Machine-learning estimates, not calculations

1. Fm-3m Pt(111) on Pm-3m ThRh3(110): estimated r2SCAN+rVV10 ideal work of separation (W_sep) 4.09 J m⁻²
2. cubic Fe (110)/cubic V₃Ge (111) junction: estimated r2SCAN+rVV10 ideal work of separation (W_sep) 4.41 J m⁻²
3. hexagonal YB₂ (101̄0)/pyroxene-type BiGaO₃ (001) junction: estimated r2SCAN+rVV10 (remark: this method failed a lab check: work of separation) ideal work of separation (W_sep) 2.13 J m⁻²
4. B2 TbMg (100)/cubic Li₃Sb (100) junction: estimated r2SCAN+rVV10 (remark: this method failed a lab check: work of separation) ideal work of separation (W_sep) 1.33 J m⁻²
5. R-3m PtCoO2(01-12) on Pm-3m Ti3AlN(100): estimated r2SCAN+rVV10 ideal work of separation (W_sep) 3.51 J m⁻²
6. hexagonal Ti₅Si₃ (101̄1)/orthorhombic Mo₂C (101) junction: estimated r2SCAN+rVV10 ideal work of separation (W_sep) 4.57 J m⁻²
7. rhombohedral CaPdF₆ (011̄2)/hexagonal InGaO₃ (0001) junction: estimated r2SCAN+rVV10 ideal work of separation (W_sep) 0.92 J m⁻²
8. fluorite-type PtIn₂ (110)/tetragonal NbP (001) junction: estimated r2SCAN+rVV10 ideal work of separation (W_sep) 3.08 J m⁻²